Formula  Space group  System  Functional  E_f [eV]
Zr5IrHg2  I4/mmm  neutral Hg vacancy, Hg-rich  ML-r2SCAN meta-GGA  2.02
Hf3Zr15Ta5InB6P18  Amm2  neutral Hf vacancy, Hf-rich  ML-r2SCAN meta-GGA  3.12
zirconium ruthenium carbide Zr₂Ru₆C  Fm3̄m  V_C[0] center, C-rich  ML-r2SCAN meta-GGA  1.31
strontium lutetium lead oxide Sr₂LuPb₂O₇  I4/mmm  V_O[0] center, O-rich  ML-r2SCAN meta-GGA  1.25
sodium magnesium titanium boride Na₃Mg₃Ti₈B₂₄  P1̄  V_Na[0] center, Na-rich  ML-r2SCAN meta-GGA  0.61
Cs4Sb2TeMoPd4  Pm-3m  neutral Pd vacancy, Pd-rich  ML-r2SCAN meta-GGA  0.94
ordered Mg₀.₅Cd₀.₅SnP₂  I4̄  V_Cd[0] center, Cd-rich  ML-r2SCAN meta-GGA  3.39
Zr6ZnGa2  I4/mcm  neutral Ga vacancy, Ga-rich  ML-r2SCAN meta-GGA  2.97
tantalum manganese gold oxide TaMn₈Au₂O₁₇  P4/nmm  V_O[0] center, O-rich  ML-r²SCAN+U  2.11
CrMnGa intermetallic  I4mm  V_Mn[0] center, Mn-rich  ML-r2SCAN meta-GGA  0.93
Mn₃Sn₂ intermetallic  P4/mbm  V_Mn[0] center, Mn-rich  ML-r2SCAN meta-GGA  0.47
Ti₆TlBi intermetallic  Amm2  V_Tl[0] center, Tl-rich  ML-r2SCAN meta-GGA  2.64